Estimated by a model fitted to DFT

When P63/mmc Ru(0001) on R-3m Bi(0001) is calculated with estimated r2SCAN+rVV10, the work of separation is 1.51 J/m².
When a body-centered tetragonal In(110)/orthorhombic Rb$_{2}$S$_{3}$(010) junction is calculated with estimated r2SCAN+rVV10 (remark: this method failed a lab check: work of separation), the work of separation is 0.45 J/m².